## BaSrSn4 intermetallic in P2/m
ML-DFT (r2SCAN) results
predicted energy band gap: 0.00 eV

## NiCoO2 in Pnnm, (101) surface, from the bulk band edges
ML-r2SCAN+U results
valence band maximum below the vacuum level: 4.94 eV

## cadmium magnesium sulfide CdMg3S4 in P-43m
ML-DFT (r2SCAN) results
high-frequency dielectric constant ε∞ (r2SCAN): 4.14

## amorphous SiO2/HfO2 with an oxide layer of 75% B and 25% Li
ML-DFT (r2SCAN) results
remark: a learned potential made the glass; this method failed a lab check; the HfO2 is largely crystalline
ΔVth: -0.582 V

## fcc palladium, dilute limit of Mg doping
ML-DFT (r2SCAN) results
ΔH_sol (elemental solute reference): -2.21 eV

## FeRu3B2 in Fmm2, (101) surface
ML-RPBE results
RPBE ΔE_ads(*H): -0.54 eV

## FeVW4S12 in Pm
ML-DFT (r2SCAN) results
ΔHf: -0.83 eV per atom

## Tl3AsSe3 in P213, at 300 K
ML-r2SCAN+rVV10 results
κ_lat without phonon-isotope scattering: 0.298 W/(m K)